Machine-learning estimates, not calculations

## film of Pb(110) on NbGa3(101)
surrogate r²SCAN+rVV10 results
work of separation: 1.7 J/m²

## film of Rb2P3(111) on BaZrO3(100)
surrogate r²SCAN+rVV10 results
work of separation: 0.66 J/m²

## Cd(0001)/CrB-type VB(101) stack
surrogate r²SCAN+rVV10 results
remark: this method has passed no lab check, and failed one on pairs that react
work of separation: 1.94 J/m²

## Cmcm YSi(010) on Fddd Ag2SO4(111)
surrogate r²SCAN+rVV10 results
remark: this method failed a lab check: work of separation
work of separation: 2.38 J/m²

## film of RuO2(100) on Ge(100)
surrogate r²SCAN+rVV10 results
remark: this method failed a lab check: work of separation
work of separation: 1.95 J/m²

## film of NiMnSb(110) on Na2Se(111)
surrogate r²SCAN+rVV10 results
remark: this method failed a lab check: work of separation
work of separation: 0.53 J/m²

## Co(0001) on Mo2N(100) (anti-anatase structure)
surrogate r²SCAN+rVV10 results
remark: this method has passed no lab check, and failed one on pairs that react
work of separation: 3.74 J/m²

## P-31m Ta2N(10-10) on Fm-3m Cu(110)
surrogate r²SCAN+rVV10 results
work of separation: 3.3 J/m²